Machine-learning estimates, not calculations

crystal  method  remark  work of separation [J/m²]
hexagonal MoTe2(0001) covered by TlInSe2(100)  estimated r2SCAN+rVV10  -  0.23
Pm-3m BaNbO3(110) on P4/mmm TiAlN2(001) [rock salt (100)]  estimated r2SCAN+rVV10  -  1.7
ZrMo2(111) covered by PrHg(111)  estimated r2SCAN+rVV10  -  3.61
SiO2(110) (I-42d) covered by HfSe3(10-1)  estimated r2SCAN+rVV10  -  0.84
Pna21 BiInO3(010) on R-3m B6As(10-11)  estimated r2SCAN+rVV10  -  2.78
CrB4(100) covered by Ni2In3(10-10)  estimated r2SCAN+rVV10  -  3.38
InGaP2(100) [zincblende (110)] covered by SrMg(110)  estimated r2SCAN+rVV10  this method failed a lab check: work of separation  1.97
Si2N2O(110) covered by Ti3B4(001)  estimated r2SCAN+rVV10  this method failed a lab check: work of separation  2.57
R-3m Y2C(10-14) on P21/m Zn3Mo2O9(001)  estimated r2SCAN+rVV10  this method failed a lab check: work of separation  2.81
Pnma Cr3C2(100) on R-3c LaCuO3(01-12)  estimated r2SCAN+rVV10  -  6.06
CdP2(100) covered by IrO2(100)  estimated r2SCAN+rVV10  this method failed a lab check: work of separation  1.59
Ag3PS4(100) covered by Li2Te(110)  estimated r2SCAN+rVV10  -  0.69
CuGaTe2(110) covered by Si2CN4(100)  estimated r2SCAN+rVV10  -  0.47
Mo2C(010) covered by Ta2AlC(0001)  estimated r2SCAN+rVV10  -  5.39
Sr-ended SrSnO3(010) covered by Cu(001)  estimated r2SCAN+rVV10  this method failed a lab check: a work of adhesion's change between two substrates  1.08
Cmcm HfSi2(021) on P-3m1 CaCd2Sb2(0001)  estimated r2SCAN+rVV10  this method failed a lab check: work of separation  0.98
SmRh(111) covered by Pm(0001)  estimated r2SCAN+rVV10  -  2.9
IrO2(101) covered by Re(0001)  estimated r2SCAN+rVV10  this method has passed no lab check, and failed one on pairs that react  3.98
B-ended Ta2B(001) covered by CuPd(110)  estimated r2SCAN+rVV10  this method has passed no lab check, and failed one on pairs that react  4
tetragonal PbTiO3(210) covered by Ta(110)  estimated r2SCAN+rVV10  this method failed a lab check: work of separation  2.75
Ca2AsI(10-14) covered by HoAs(100)  estimated r2SCAN+rVV10  this method failed a lab check: work of separation  0.64
GdVO4(100) covered by PtCoO2(0001)  estimated r2SCAN+rVV10  this method failed a lab check: work of separation  1.99
Fm-3m ThGe(100) on Fm-3m NdTe(100)  estimated r2SCAN+rVV10  -  1.61
PrOBr(001) covered by Sc2C(0001)  estimated r2SCAN+rVV10  this method failed a lab check: work of separation  0.87
TeO2(110) covered by YTaO4(010)  estimated r2SCAN+rVV10  -  0.69
YH2(110) covered by Pd2Si(10-10)  estimated r2SCAN+rVV10  -  2.09
Fm-3m Cu(110) on R-3m NaYS2(10-14)  estimated r2SCAN+rVV10  this method failed a lab check: work of separation  1.08
NiB(111) covered by Ir(100)  estimated r2SCAN+rVV10  -  4.94
InGaP2(100) [zincblende (110)] covered by Sr3SiO(100)  estimated r2SCAN+rVV10  -  1.06
P4/mmm MnGa(001) on R-3m RbLuSe2(0001)  estimated r2SCAN+rVV10  this method failed a lab check: work of separation  0.32
Ti-ended Ti3SiC2(0001) covered by Nb(110)  estimated r2SCAN+rVV10  this method has passed no lab check, and failed one on pairs that react  4.44
fcc Co(100) covered by Ta2B(001)  estimated r2SCAN+rVV10  -  6.07